Task: estimate the ML-r²SCAN+rVV10 with HSE06 band edges result for trigonal SrMg$_2$Bi$_2$(10$\bar{1}$1) deposited on rhombohedral NaInSe$_2$(01$\bar{1}$2).
Answer: conduction band offset (SrMg$_2$Bi$_2$ relative to NaInSe$_2$) 1.01 eV

Q: What does ML-r²SCAN+rVV10 shifted to the HSE06 gap give for K2Na3TlCl6 (C2/m)?
A: The photon energy at which the direct absorption coefficient reaches 10 μm⁻¹ is 5.29 eV.